{"compound": "Sr2GaAlSe5", "space_group": "Cmc2_1, No. 36", "system": "Lu_Sr center, in the growth that favours it most", "method": "ML-r2SCAN+rVV10 with HSE06 band edges", "remark": "further charges may be stable", "formation energy with Fermi level in mid gap [eV]": 0.37}
{"compound": "RbTlSe3", "space_group": "Cmc21", "system": "N on Rb's site", "method": "an ML model of the study of a defect (r2SCAN+rVV10, against HSE06's band edges)", "remark": "further charges may be stable", "defect's formation energy in mid-gap, under the growth that favours it [eV]": 3.09}
{"compound": "Y3IrO6", "space_group": "R-3", "system": "V on Y's site", "method": "an ML model of the study of a defect (r2SCAN, against HSE06's band edges)", "remark": "further charges may be stable", "defect's formation energy in mid-gap, under the growth that favours it [eV]": 2.29}
{"compound": "GaTeI", "space_group": "Pnma, No. 62", "system": "N_Te center", "method": "an ML model of the study of a defect (r2SCAN+rVV10, against HSE06's band edges, with one trapped carrier's self-interaction removed)", "remark": "further charges may be stable", "defect's formation energy in mid-gap, under the growth that favours it [eV]": 1.90}
{"compound": "Mg3AlN3", "space_group": "P2_1/c, No. 14", "system": "V_Al center, in the growth that favours it most", "method": "ML-r2SCAN with HSE06 band edges", "remark": "further charges may be stable", "formation energy with Fermi level in mid gap [eV]": 4.96}
{"compound": "HgZn2Te3", "space_group": "Cc, No. 9", "system": "Cl_Te center, in the growth that favours it most", "method": "ML-r2SCAN+rVV10 with HSE06 band edges", "remark": "further charges may be stable", "formation energy with Fermi level in mid gap [eV]": 0.92}
{"compound": "BaSr4Au2O8", "space_group": "I4/mmm, No. 139", "system": "La_Ba center, in the growth that favours it most", "method": "ML-r2SCAN with HSE06 band edges", "remark": "further charges may be stable", "formation energy with Fermi level in mid gap [eV]": 0.48}
{"compound": "ordered Cs2.25Rb0.75Ac2AuS4", "space_group": "R-3m, No. 166", "system": "Rb_Au center, in the growth that favours it most", "method": "ML-r2SCAN with HSE06 band edges", "remark": "further charges may be stable", "formation energy with Fermi level in mid gap [eV]": 1.08}
{"compound": "ordered Ge0.5Si0.5O2", "space_group": "P3_121, No. 152", "system": "N_O center", "method": "an ML model of the study of a defect (r2SCAN, against HSE06's band edges)", "remark": "further charges may be stable", "defect's formation energy in mid-gap, under the growth that favours it [eV]": 3.22}
{"compound": "Na4CaSi2Se6", "space_group": "C2", "system": "Na vacancy, in the growth that favours it most", "method": "ML-r2SCAN with HSE06 band edges", "remark": "further charges may be stable", "formation energy with Fermi level in mid gap [eV]": 0.01}
{"compound": "AlPO4", "space_group": "P3121", "system": "Be on Al's site, in the growth that favours it most", "method": "ML-r2SCAN with HSE06 band edges", "remark": "further charges may be stable", "formation energy with Fermi level in mid gap [eV]": 0.01}
{"compound": "Sn7PdO16", "space_group": "Immm, No. 71", "system": "P_O center, in the growth that favours it most", "method": "ML-r2SCAN with HSE06 band edges", "remark": "further charges may be stable", "formation energy with Fermi level in mid gap [eV]": 6.13}
{"compound": "barium hexafluoroantimonate", "space_group": "P-1, No. 2", "system": "Na_Ba center, in the growth that favours it most", "method": "ML-r2SCAN+rVV10 with HSE06 band edges", "remark": "further charges may be stable", "formation energy with Fermi level in mid gap [eV]": 0.30}
{"compound": "K3GaAs2", "space_group": "P-1, No. 2", "system": "Ga_As center, in the growth that favours it most", "method": "ML-r2SCAN+rVV10 with HSE06 band edges", "remark": "further charges may be stable", "formation energy with Fermi level in mid gap [eV]": 1.14}
{"compound": "Sr2BiScO6", "space_group": "P2_1/c, No. 14", "system": "F_O center, in the growth that favours it most", "method": "ML-r2SCAN with HSE06 band edges", "remark": "further charges may be stable", "formation energy with Fermi level in mid gap [eV]": 0.38}
{"compound": "Ag2InAlSe4", "space_group": "C2/m", "system": "Ag vacancy, in the growth that favours it most", "method": "ML-r2SCAN+rVV10 with HSE06 band edges", "remark": "further charges may be stable", "formation energy with Fermi level in mid gap [eV]": 0.10}